Estimates for ideal, clean interfaces

Task: estimate the ML-r²SCAN+rVV10 result for W(110) on YPO4(100) (zircon structure) (remark: this method failed a lab check: a work of adhesion's change between two substrates).
Answer: work of separation 1.03 J m-2

Task: estimate the ML-r²SCAN+rVV10 result for a cubic Li2AgSb(100)/orthorhombic Ag3PS4(100) stack.
Answer: work of separation 1.1 J m-2

Q: What does ML-r²SCAN+rVV10 give for a hexagonal Cr2AlC(0001)/hexagonal BaAgP(10-10) stack (remark: this method failed a lab check: work of separation)?
A: The work of separation is 1.47 J m-2.

Q: What does ML-r²SCAN+rVV10 give for a hexagonal ZrNi3(0001)/monoclinic CaAl4O7(100) stack (remark: this method failed a lab check: work of separation)?
A: The work of separation is 1.38 J m-2.